Rough figures, taken from calculations and perturbed at random

{"formula": "monoclinic HfO2", "sg": "P21/c", "case": "Si on Hf's site next to interstitial N", "xc": "approximate HSE", "remark": "N_i can rearrange into a lower defect", "pair binding energy for Si_Hf (q = 0) + N_i (q = +2) -> (Si_Hf-N_i) (q = +2) (positive = bound) [eV]": 2.22}